Calculated results with some random noise added

HfO2, Zr(i) [+2], polar orthorhombic, unpaired electrons: 2 by approximate r2SCAN (remark: The search reached its limit of time before it had tried every likely hop, so a lower path is likelier than usual; r2SCAN's barrier changed by +0.51 eV from the smaller supercell to the larger, so it may not be converged in the cell's size; If the spin changes on the way, to 0 unpaired electrons, the barrier in r2SCAN could be as low as 2.00 eV; If the spin changes on the way, to 0 unpaired electrons, the barrier in HSE06 could be as low as 2.05 eV) -> migration enthalpy (within the (0 1 0) plane) 2.84 eV